{"formula": "SnCoCu₂O₄", "sg": "P2/m", "case": "for T = 300 K", "xc": "ML-r2SCAN+U", "isotopically pure lattice thermal conductivity [W/(m K)]": 23.3}
{"formula": "Y2SiO4Se", "sg": "Pbcm", "case": "at 300 K", "xc": "ML-DFT (r2SCAN)", "isotopically pure lattice thermal conductivity [W/(m K)]": 3.14}
{"formula": "ScPN2", "sg": "C2/c", "xc": "ML-DFT (r2SCAN)", "mean lattice thermal conductivity with one isotope of each element at 300 K by the Boltzmann equation in r2SCAN [W/(m K)]": 12.3}
{"formula": "TiSn4O10", "sg": "P42/mnm", "case": "temperature: 300", "xc": "ML-DFT (r2SCAN)", "mean lattice thermal conductivity with one isotope of each element at 300 K by the Boltzmann equation in r2SCAN [W/(m K)]": 19.9}
{"formula": "Na2VZn3PO9", "sg": "Cm", "case": "at 300 K", "xc": "ML-DFT (r2SCAN)", "isotopically pure lattice thermal conductivity [W/(m K)]": 1.25}
{"formula": "BeMgS₂", "sg": "Pna2₁", "case": "temperature: 300", "xc": "ML-DFT (r2SCAN)", "mean lattice thermal conductivity with one isotope of each element at 300 K by the Boltzmann equation in r2SCAN [W/(m K)]": 18.5}
{"formula": "Y2CF2", "sg": "P-3m1", "case": "at 300 K", "xc": "ML-DFT (r2SCAN)", "isotopically pure lattice thermal conductivity [W/(m K)]": 7.4}
{"formula": "ordered Cs₀.₅K₀.₅YS₂", "sg": "P4̄m2", "case": "for T = 300 K", "xc": "ML-DFT (r2SCAN)", "isotopically pure lattice thermal conductivity [W/(m K)]": 3.6}